# Neural-network predictions for real and hypothetical materials (not calculations)

ML-r2SCAN+rVV10 with HSE06 band edges gives tetragonal Nb4O5(201) deposited on hexagonal LiO(10-10), lattice match 3 (remark: this method failed a lab check) an electron Schottky barrier of 2.39 eV.